# A fitted model's guesses for known or invented materials

When a (101) slab of orthorhombic GaInAl₂O₆ (Pnma, orthorhombic) is calculated with ML-DFT-r2SCAN, the E_surf is 1.49 J/m^2.
When the (012) surface of Mg3InSn10Ru10 (P-1) is calculated with ML-DFT-r2SCAN, the E_surf is 1.30 J/m^2.
When the (130) surface of BaYAuTe3 (Cmcm) is calculated with ML-r2SCAN+rVV10, the E_surf is 0.48 J/m^2.
When a (213) slab of tetragonal Ir₂HfAl (I4/mmm, tetragonal) is calculated with ML-DFT-r2SCAN, the E_surf is 2.38 J/m^2.
When a (101) slab of monoclinic RbNa₂ (C2, monoclinic) is calculated with ML-r2SCAN+rVV10, the E_surf is 0.17 J/m^2.
When a (0001) slab of rhombohedral Sr₂Zn₁₅Al₂ (R3̄m, rhombohedral) is calculated with ML-DFT-r2SCAN, the E_surf is 0.95 J/m^2.
We ran ML-DFT-r2SCAN on the (001) surface of Zr4CrP (Cm) and found that its E_surf is 1.72 J/m^2.
We ran ML-DFT-r2SCAN on a (101̄) slab of triclinic CuZn₆RuMo₁₆O₅₆ (P1, triclinic) and found that its E_surf is 0.36 J/m^2.